Calculated results with some random noise added

Crystal; Space group; System; Functional; Remark; Result
GaAs; F-43m; Mn_int(+1), zinc-blende, unpaired electrons: 4; approximate r2SCAN; -; rate-limiting migration barrier (in all three dimensions) 0.62 eV
ZnS; -; Zn-site Cu with an adjacent Zn vacancy in charge state -3, zinc-blende; approximate r2SCAN; The guest and the vacancy have formal charges of one sign, so they may repel, and be kept together only by the definition; rate-limiting migration barrier (in all three dimensions) 1.3 eV
La2O3; P-3m1; Zn migration by the vacancy mechanism, hexagonal, on La's site, paired with a vacancy of La, charge -4; approximate r2SCAN; The guest and the vacancy have formal charges of one sign, so they may repel, and be kept together only by the definition; migration barrier (within the (0 0 1) plane) 1.1 eV
SnO2; -; C_O–V_O pair in charge state 0, rutile, unpaired electrons: 2; approximate r2SCAN; At the lowest form or the saddle a carrier is only weakly bound, and spreads over much of the supercell; rate-limiting migration barrier (along [0 0 1]) 2.27 eV
bulk 2H-MoS2; -; +1 state of Br_i; approximate r2SCAN; The test that the top is a first-order saddle didn't settle; activation energy for migration (within the (0 0 1) plane) 0.32 eV
fluorite-type NiSi2; -; Ga_Ni–V_Ni pair; approximate r2SCAN; "In r2SCAN the search met a form with two or more host atoms on other elements' sites, 3.3 eV under the path's top; The r2SCAN search in 96 sites also met a path whose top is at only about 3.0 eV"; migration barrier (in all three dimensions) 3.08 eV
In2O3; -; Ge_In bound to a nearest-neighbour In vacancy with charge -2, bixbyite; approximate r2SCAN; -; rate-limiting migration barrier (in all three dimensions) 2.45 eV
BN; -; Fe interstitial carrying total charge 0, hexagonal, unpaired electrons: 2; approximate r2SCAN; -; migration barrier (within the (0 0 1) plane) 0.98 eV
zinc-blende InP; -; Si_i in charge state +2; approximate r2SCAN; -; activation energy for migration (in all three dimensions) 1.15 eV
GeO2; -; Al(i) in the +1 charge state, α-quartz; approximate r2SCAN; -; migration barrier (in all three dimensions) 2.45 eV
Sc2O3; -; +5 state of the interstitial P atom, bixbyite; approximate r2SCAN; r2SCAN's barrier changed by -0.66 eV from the smaller supercell to the larger, so it may not be converged in the cell's size; rate-limiting migration barrier (in all three dimensions) 2.1 eV
ZnTe; F-43m; Cl(Te) diffusing via V(Te) carrying total charge +1, zinc-blende; approximate r2SCAN; -; migration barrier (in all three dimensions) 2.07 eV
HfZrO4; Pc; Si migration by the interstitial mechanism, ordered ferroelectric, charge +4; approximate r2SCAN; -; rate-limiting migration barrier (along [1 0 0]) 1.88 eV
BeO; -; Ru_int, q = +2, wurtzite; approximate r2SCAN; -; activation energy for migration (in all three dimensions) 3.46 eV
TiN; -; Pd on the Ti site paired with a Ti vacancy, rock-salt; approximate r2SCAN; -; long-range migration barrier (in all three dimensions) 2.66 eV
Cu; -; substitutional Ni on the Cu sublattice diffusing with a Cu vacancy, fcc; approximate r2SCAN; -; hopping barrier for long-range diffusion (in all three dimensions) 1.53 eV
bulk 2H-WSe2; -; 0 state of P on interstitial sites, unpaired electrons: 1; approximate HSE06; -; rate-limiting migration barrier (within the (0 0 1) plane) 1.8 eV
CoSi2; Fm-3m; Ta_Co bound to a nearest-neighbour Co vacancy, fluorite-type; approximate r2SCAN; -; diffusion barrier (in all three dimensions) 2.21 eV
TiC; Fm-3m; O_C–V_C complex, rock-salt; approximate r2SCAN; -; kinetic barrier to long-range diffusion (in all three dimensions) 3.66 eV
anatase TiO2; -; Si substituting Ti and migrating via a Ti vacancy carrying total charge -4; approximate HSE06; -; kinetic barrier to long-range diffusion (along [1 0 0]) 2.9 eV
YOF; R-3m; interstitial bromine diffusion, rhombohedral, charge -1; approximate r2SCAN; In r2SCAN a form with the displaced host atom further from the guest, or the host further rearranged, lies up to 0.3 eV below the lowest compact form; activation energy for migration (within the (0 0 1) plane) 0.1 eV
SiC; P63mc; interstitial germanium diffusion, 4H, charge 0; approximate r2SCAN; -; rate-limiting migration barrier (within the (0 0 1) plane) 1.92 eV
CdTe; -; Cr_i^+1, zinc-blende, unpaired electrons: 5; approximate r2SCAN; The lowest form's or the saddle's largest moves, in the smaller cell and then in HSE06, add up to over 0.8 Å, so HSE06's value is less sure; diffusion barrier (in all three dimensions) 0.5 eV
Ta; Im-3m; Si migration by the vacancy mechanism, bcc, on Ta's site, paired with a vacancy of Ta; approximate r2SCAN; -; rate-limiting migration barrier (in all three dimensions) 1.51 eV